Estimated by a model fitted to DFT

[estimated r2SCAN+rVV10] Pm-3m NdB6(111) on P-62m Pt2Ge(11-21): work of separation = 2.3 J/m2